These calculated values have been blurred a little, so none is exact

| Crystal | System | Theory | Binding energy of the pair in charge state -1 [eV] |
|---|---|---|---|
| polar orthorhombic HfO2 | nearest-neighbour configuration of the V_O defect and Al occupying one Hf site | approximate HSE06 | 0.1 |